These calculated values have been blurred a little, so none is exact

| Formula | Space group | Case | Theory | Remark | Result |
|---|---|---|---|---|---|
| c-Si | - | nearest-neighbor Ge_Si–F_i pair | approximate HSE06 | - | association energy (E_F at the CBM, isolated defects minus complex) 0.08 eV |
| m-HfO2 | - | nearest-neighbor Mg_Hf–Mg_Hf pair | approximate HSE06 | the host may rearrange around Mg_Hf–Mg_Hf(0) | association energy (Mg_Hf^{0} + Mg_Hf^{0} -> (Mg_Hf-Mg_Hf)^{0}, isolated defects minus complex) 0.46 eV |
| low quartz (SiO2) | - | nearest-neighbor Sn_Si–O_i pair | approximate HSE06 | the host may rearrange around Sn_Si–O_i(-1) | (−2/−1) charge transition level above the VBM 4.2 eV |
| beta-Ga2O3 | C2/m | Hf on Ga's site next to a vacancy of Ga | approximate HSE06 | the host may rearrange around Hf_Ga–v_Ga(+1); Hf_Ga–v_Ga can rearrange into a lower defect | (0/+1) charge transition level above the VBM 0.82 eV |